Predictions of a model fitted to DFT for materials that may not exist (not calculations).

Calculations on GaAs0.625P0.375/AlAs0.9375Sb0.0625 on In0.375Al0.625As(001) with ML-HSE06 + SOC (remark: this method failed a lab check) yield a band offset VBM(GaAs$_{0.625}$P$_{0.375}$) − VBM(AlAs$_{0.9375}$Sb$_{0.0625}$) of 0.42 eV.

Calculations on the InPSb (Sb content 6.25%)/InP heterojunction on a (110) GaAs substrate with ML-HSE06 + SOC (remark: this method failed a lab check) yield a band offset VBM(InP$_{0.9375}$Sb$_{0.0625}$) − VBM(InP) of 0.24 eV.